Estimates for ideal, clean interfaces

{"formula": "cubic LiZn(110) on hexagonal Ti3Se4(10-10)", "xc": "estimated r²SCAN+rVV10", "W_sep [J m⁻²]": 1.2}
{"formula": "tetragonal FePt(001) on cubic Co2MnSi(111)", "xc": "estimated r²SCAN+rVV10", "W_sep [J m⁻²]": 4.8}
{"formula": "Pb(001) on YB2(10−11) (aluminium diboride structure)", "xc": "estimated r²SCAN+rVV10", "remark": "this method has passed no lab check, and failed one on pairs that react", "W_sep [J m⁻²]": 1.4}
{"formula": "Ru(0001) on Al2SiO5(101) (andalusite structure)", "xc": "estimated r²SCAN+rVV10", "remark": "this method failed a lab check: a work of adhesion's change between two substrates", "W_sep [J m⁻²]": 1.1}
{"formula": "P21/c As2Se3(010) on F-43m CuI(110)", "xc": "estimated r²SCAN+rVV10", "W_sep [J m⁻²]": 0.3}
{"formula": "P4/mmm CoPt(001) on I4/mmm TiGa3(001)", "xc": "estimated r²SCAN+rVV10", "W_sep [J m⁻²]": 5.2}
{"formula": "hexagonal Ta4AlC3(0001) on tetragonal Ni2B(110)", "xc": "estimated r²SCAN+rVV10", "W_sep [J m⁻²]": 5}
{"formula": "cubic TaC(100) on rhombohedral Bi4Te3(01-15)", "xc": "estimated r²SCAN+rVV10", "remark": "this method failed a lab check: work of separation", "W_sep [J m⁻²]": 1}